A fitted model's guesses (not calculations):

Al₀.₅La₀.₃₃Na₀.₁₇O₁.₃₃ glass / ML-r2SCAN with HSE06's shift (remark: a learned potential made the glass; this method failed a lab check) / predicted Eg (Tauc): 5.61 eV
barium tantalum selenide Ba₃Ta₂Se₈ (P2), (101) surface plane / ML-r2SCAN+rVV10 / E_surf: 0.42 J/m²